{"compound": "monoclinic Ba2 Co2 La1 O8 Ta1", "space_group": "P2/m, #10", "method": "ML-r2SCAN+U shifted to the HSE06 gap", "static index of refraction (electronic only)": 2.12}
{"compound": "triclinic C12 F2 O1 Rb8 S1", "space_group": "P-1, #2", "method": "ML-r2SCAN+rVV10 shifted to the HSE06 gap", "static index of refraction (electronic only)": 1.79}